Calculated results with some random noise added

| Compound | Case | Functional | Remark | Binding energy (Mg(Hf)^{+1} + Sc(Hf)^{0} ⇌ (Mg(Hf)-Sc(Hf))^{+1}, energy cost of separating the pair) [eV] |
|---|---|---|---|---|
| monoclinic hafnia | complex formed by a Mg-on-Hf substitution and a Sc-on-Hf substitution (Mg(Hf)–Sc(Hf)) | approximate hybrid DFT (HSE06) | the host may rearrange around Mg_Hf–Sc_Hf(+1); the host may rearrange around Mg_Hf(+1) | 0.31 |